# Approximate values from a learned model for possibly hypothetical materials (not first-principles results)

We ran ML-r²SCAN on Ba<sub>3</sub>Zn<sub>9</sub>Ga<sub>58</sub>Sb<sub>7</sub> (C2/m) and found that its ρλ product along the best axis is 15.6 ×10⁻¹⁶ Ω m².
When LaRhZnGa<sub>2</sub> (I-4m2) is calculated with ML-r²SCAN, the ρλ product along the best axis is 10.7 ×10⁻¹⁶ Ω m².
When YCu<sub>6</sub>Si<sub>2</sub> (P4/mmm) is calculated with ML-r²SCAN, the ρλ product along the best axis is 11.0 ×10⁻¹⁶ Ω m².
We ran ML-r²SCAN on Y<sub>2</sub>ScZn<sub>6</sub> (P6/mmm) and found that its ρλ product along the best axis is 8.5 ×10⁻¹⁶ Ω m².